Estimates for ideal, clean interfaces

When hexagonal Ti₂GaN(0001)/orthorhombic RuP₂(010) is calculated with ML-estimated r2SCAN+rVV10 (remark: this method failed a lab check: work of separation), the work per unit area to separate the interface into two free surfaces is 5.38 J m-2.
We ran ML-estimated r2SCAN+rVV10 on Pm-3m NiAl(110) on P31c Ge3N4(10-10) (remark: this method failed a lab check: work of separation) and found that its work per unit area to separate the interface into two free surfaces is 2.35 J m-2.